crystal & space group & case & method & migration energy ΔE_m [eV] \\
\hline
disodium peroxide & P6_3/mmc, No. 194 & sodium diffusing interstitially, ion charge: 1, path: the easiest & ML-r²SCAN on a learned potential's paths & 0.24 \\
Ca3MgGa2 & P4/mmm, No. 123 & gallium vacancy hopping, path: the easiest & ML-r²SCAN on a learned potential's paths & 0.96 \\
LiYS2 & I-42d & Li migration by the interstitial mechanism, charge: 1, path: the easiest & ML-HSE06 on a learned potential's paths & 0.40 \\
calcium metavanadate & C2/m, No. 12 & calcium diffusing interstitially, ion charge: 2, path: the easiest & ML-HSE06 on a learned potential's paths & 0.61 \\
zirconium(IV) telluride & P-3m1, No. 164 & tellurium vacancy hopping, path: the easiest & ML-r²SCAN+rVV10 on a learned potential's paths & 1.47 \\
Pb2ZrTiO6 & I4mm & Pb migration by the vacancy mechanism, charge: 2, path: the easiest & ML-r²SCAN on a learned potential's paths & 2.68 \\
Ta2Te & P4/nmm, No. 129 & tellurium vacancy hopping, path: the easiest & ML-r²SCAN+rVV10 on a learned potential's paths & 1.38 \\
lanthanum gadolinium oxide & Pnma, No. 62 & oxygen vacancy hopping, ion charge: -2, path: the easiest & ML-r²SCAN on a learned potential's paths & 0.39 \\
CaAl2O4 & Pnma & Ca migration by the vacancy mechanism, charge: 2, path: the easiest & ML-HSE06 on a learned potential's paths & 1.02 \\
beryllium telluride & P6_3mc, No. 186 & beryllium diffusing interstitially, ion charge: 2, path: the easiest & ML-r²SCAN+rVV10 on a learned potential's paths & 0.23 \\
YAg6Al2 & P4/mmm & Ag migration by the vacancy mechanism, path: the easiest & ML-r²SCAN on a learned potential's paths & 0.37 \\
BaMo(PO4)2 & P-1, No. 2 & barium vacancy hopping, ion charge: 2, path: the easiest & ML-HSE06 on a learned potential's paths & 1.63 \\
CdLaPS & R3m, No. 160 & cadmium vacancy hopping, ion charge: 2, path: the easiest & ML-HSE06 on a learned potential's paths & 0.91 \\
Zr3Zn3C & Fd-3m, No. 227 & zinc diffusing interstitially, path: the easiest & ML-r²SCAN on a learned potential's paths & 0.45 \\
barium metavanadate & C222_1, No. 20 & barium vacancy hopping, ion charge: 2, path: the easiest & ML-HSE06 on a learned potential's paths & 1.61 \\
CsScS2 & P63/mmc & S migration by the vacancy mechanism, charge: -2, path: the easiest & ML-HSE06 on a learned potential's paths & 1.19 \\
W2B3 & P6_3/mmc, No. 194 & boron diffusing interstitially, path: the easiest & ML-r²SCAN on a learned potential's paths & 1.00 \\
Be3Nb2O8 & P-1, No. 2 & beryllium vacancy hopping, ion charge: 2, path: the easiest & ML-HSE06 on a learned potential's paths & 1.52 \\
tetragonal beta-bismuth sesquioxide & - & oxygen vacancy hopping, ion charge: -2, path: the easiest & ML-r²SCAN on a learned potential's paths & 0.59 \\
LiB4 & Pnma, No. 62 & lithium vacancy hopping, path: the easiest & ML-HSE06 on a learned potential's paths & 0.54 \\
C5H6S4 & C2/c, No. 15 & hydrogen vacancy hopping, ion charge: 2, path: the easiest & ML-HSE06 on a learned potential's paths & 0.69 \\
ScCu4P2 & R-3m, No. 166 & copper diffusing interstitially, path: the easiest & ML-r²SCAN on a learned potential's paths & 0.19 \\
RbWOBr4 & I4mm, No. 107 & oxygen vacancy hopping, ion charge: -2, path: the easiest & ML-HSE06 on a learned potential's paths & 1.15 \\
Cu2CdSiTe2Ba2 & C2, No. 5 & copper vacancy hopping, ion charge: 1, path: the easiest & ML-HSE06 on a learned potential's paths & 0.84 \\